Machine-learning estimates, not calculations

| crystal | theory | remark | result |
|---|---|---|---|
| Ti<sub>3</sub>Ge(110)/RuO<sub>2</sub>(100) stack | ML-predicted r²SCAN+rVV10 | - | work of separation (WoS) 4.91 J/m² |
| KH(100)/InGaN<sub>2</sub>(100) [wurtzite (11-20)] stack | ML-predicted r²SCAN+rVV10 | - | work of separation (WoS) 1.36 J/m² |
| Os(0001) coating on ZnO(11−20) (wurtzite type) | ML-predicted r²SCAN+rVV10 | this method failed a lab check: a work of adhesion's change between two substrates | interfacial cleavage energy 1.89 J/m² |
| P6/mmm TaB2(0001) on Pm-3m TiRu(110) | ML-predicted r²SCAN+rVV10 | - | work of separation (WoS) 5.44 J/m² |
| Li(111)/Y<sub>4</sub>C<sub>5</sub>(010) stack | ML-predicted r²SCAN+rVV10 | - | work of separation (WoS) 2.16 J/m² |
| Ag<sub>3</sub>Sn(100)/Rh(111) stack | ML-predicted r²SCAN+rVV10 | - | work of separation (WoS) 3.01 J/m² |
| V<sub>3</sub>Si(110)/Ni<sub>3</sub>Si(110) stack | ML-predicted r²SCAN+rVV10 | - | work of separation (WoS) 6.16 J/m² |
| AuZn(100)/MgPd(110) stack | ML-predicted r²SCAN+rVV10 | - | work of separation (WoS) 2.41 J/m² |
| CsS(101)/cubic CsPbBr<sub>3</sub>(110) stack | ML-predicted r²SCAN+rVV10 | - | work of separation (WoS) 0.25 J/m² |
| Y<sub>3</sub>Ge<sub>5</sub>(010)/SbI<sub>3</sub>(01-12) stack | ML-predicted r²SCAN+rVV10 | this method failed a lab check: work of separation | work of separation (WoS) 1.13 J/m² |
| Cu<sub>2</sub>CdGeSe<sub>4</sub>(001)/BaZrO<sub>3</sub>(100) stack | ML-predicted r²SCAN+rVV10 | - | work of separation (WoS) 0.84 J/m² |
| P-3m1 Ag2F(01-11) on P42/mnm V8N(110) | ML-predicted r²SCAN+rVV10 | - | work of separation (WoS) 3.54 J/m² |
| La(001) coating on Sr-terminated SrZrO<sub>3</sub>(101) (orthorhombic perovskite type) | ML-predicted r²SCAN+rVV10 | this method failed a lab check: a work of adhesion's change between two substrates | interfacial cleavage energy 1.04 J/m² |
| P-3m1 TiSe2(0001) on Fm-3m Pt(110) | ML-predicted r²SCAN+rVV10 | - | work of separation (WoS) 1.61 J/m² |
| Co<sub>2</sub>MnGa(110)/CaO(100) stack | ML-predicted r²SCAN+rVV10 | this method failed a lab check: work of separation | work of separation (WoS) 1.1 J/m² |
| ZnO(11-20)/CaNb<sub>2</sub>O<sub>4</sub>(010) stack | ML-predicted r²SCAN+rVV10 | - | work of separation (WoS) 1.81 J/m² |
| Cu<sub>3</sub>VSe<sub>4</sub>(100)/AgLaOS(001) stack | ML-predicted r²SCAN+rVV10 | - | work of separation (WoS) 1.27 J/m² |
| WC(11-20)/tetragonal HfO<sub>2</sub>(100) stack | ML-predicted r²SCAN+rVV10 | this method failed a lab check: work of separation | work of separation (WoS) 2.53 J/m² |
| C2/m NbAs2(001) on P-43m Cu3TaSe4(110) | ML-predicted r²SCAN+rVV10 | this method failed a lab check: work of separation | work of separation (WoS) 1.14 J/m² |
| ZrB<sub>2</sub>(0001)/monoclinic MoO<sub>2</sub>(100) stack | ML-predicted r²SCAN+rVV10 | - | work of separation (WoS) 3.45 J/m² |
| LaPd<sub>3</sub>(110)/cubic TaN(100) stack | ML-predicted r²SCAN+rVV10 | - | work of separation (WoS) 2.16 J/m² |
| TiTc(110)/NdPt<sub>2</sub>(110) stack | ML-predicted r²SCAN+rVV10 | - | work of separation (WoS) 3.87 J/m² |
| P4/mmm PdHg(101) on F-43m NdPdBi(110) | ML-predicted r²SCAN+rVV10 | this method failed a lab check: work of separation | work of separation (WoS) 1.77 J/m² |
| Fd-3m HfMo2(111) on Im-3m Ta(110) | ML-predicted r²SCAN+rVV10 | - | work of separation (WoS) 5.72 J/m² |